Estimated by a model fitted to DFT

compound; space group; system; functional; migration barrier [eV]
ZrO2; P21/c; diffusing B interstitials carrying total charge -1, monoclinic; ML-r2SCAN; 1.67